Surrogate-model predictions

Formula & Functional & Remark & Work of separation per unit area [J/m²] \\
\hline
Ni3B (001)/FeCo (110) interface & ML-predicted r2SCAN+rVV10 & - & 4.5 \\
Zr2InN (0001)/LaAsTe (001) interface & ML-predicted r2SCAN+rVV10 & this method failed a lab check: work of separation & 1.9 \\